Machine-learning estimates for known or invented materials (not calculations).

non-crystalline Sn-Mg-Si-O (cation ratio Sn:Mg:Si = 72:18:10) by ML-r²SCAN+rVV10 (remark: a learned potential made the glass) -> Young's modulus (Y) 122 GPa
C₆H₈Br₂HgN₂ (P1̄), Ni dopant on a Hg site (NiHg), defect formation energy minimized over growth conditions by ML-r²SCAN with HSE06 band edges (remark: further charges may be stable) -> defect formation energy at mid-gap 0.83 eV
a-HfO₂–CaMn interface by ML-r2SCAN meta-GGA (remark: a learned potential made the glass) -> unrelaxed interfacial separation energy per unit area 2.76 J/m²
(211) Zr₂VSi₂ surface (P4/mbm) by ML-r2SCAN meta-GGA -> work function Φ 3.94 eV
Ti₆Al₂N (I4/mmm) by ML-r2SCAN meta-GGA -> E_f -0.69 eV atom⁻¹
a-ZrO₂–largely disordered Be₃Ni interface by ML-r2SCAN meta-GGA (remark: a learned potential made the glass) -> unrelaxed interfacial separation energy per unit area 3.46 J/m²
YGa₁₄V (Amm2) by ML-r2SCAN meta-GGA -> E_f -0.11 eV atom⁻¹
AgTaO3/LaAl0.75Y0.25O3 on SrTiO3(001) by an ML model of a dielectric-dependent hybrid + spin-orbit coupling (remark: this method failed a lab check) -> conduction-band offset (LaAl₀.₇₅Y₀.₂₅O₃ minus AgTaO₃) 2.41 eV
AlZn₄Ag₇Pb₆ (R3̄) by ML-r2SCAN meta-GGA -> ħω_p 4.46 eV
RbPt(SO4)2 (P-1), (1-10) surface by ML-r2SCAN meta-GGA -> ionisation energy 6.94 eV
Sr₃In₄Ga₂S₁₂ (Fddd) by ML-r2SCAN meta-GGA -> estimated bandgap energy 2.45 eV
amorphous tantalum-zirconium-aluminum (62 at.% Ta, 19 at.% Zr and 19 at.% Al) by ML-r2SCAN meta-GGA (remark: a learned potential made the glass; the modulus is about 15% above a fully relaxed glass's) -> Young's modulus (Y) 127 GPa
(210) Ca₂NiSn₆ surface (Fm3̄m) by ML-r2SCAN meta-GGA -> γ_surf 0.50 J/m²
V₃Pd deposited on gallium nitride (0001̄) by ML-r²SCAN with HSE06 band edges (remark: this method failed a lab check) -> Schottky barrier to the conduction band 1.09 eV
MgY₂GeN₄ (I4̄2m), Y-on-Ge antisite (YGe) by ML-r²SCAN with HSE06 band edges (remark: further charges may be stable) -> (0/−1) level relative to the valence band maximum 0.67 eV
amorphous Si16Ga7Se39Te38 by ML-r²SCAN+D3 (remark: a learned potential made the glass) -> estimated gap without tail states 1.29 eV
PdIn2SiSe6 (P31) by ML-r2SCAN meta-GGA -> mean κ_lat at room temperature with no phonon–isotope scattering (r2SCAN phonon BTE) 1.48 W/mK
Ti₃P₃Au₅ (I4) by ML-PBEsol + spin-orbit coupling -> electrical resistivity at 300 K 69 micro-ohm cm
Zr₆ZnC₃In₂ (Cmcm) by ML-r2SCAN meta-GGA -> G-modulus 84 GPa
monolayer gallium(II) sulfide supported on dicalcium nitride by ML-r²SCAN+rVV10 -> unrelaxed separation energy per unit area 1.38 J/m²
Ca₃Y₉Sc₇N₇O₁₂ (P3m1) by ML-r²SCAN+rVV10 -> ħω_p 3.23 eV
amorphous molybdenum-tungsten (68 at.% Mo and 32 at.% W) by ML-r2SCAN meta-GGA (remark: a learned potential made the glass) -> E_form 0.37 eV atom⁻¹
stack with a mixed oxide of calcium (50%) and titanium (50%) between amorphous SiO₂ and amorphous HfO₂ by ML-r2SCAN meta-GGA (remark: a learned potential made the glass; this method failed a lab check; the HfO2 is largely crystalline) -> Vth change -0.442 V
Mg₂MnB₆ (Pbam), migration of the B interstitial, path: the easiest by ML-r²SCAN on a learned potential's paths -> barrier height for migration 0.81 eV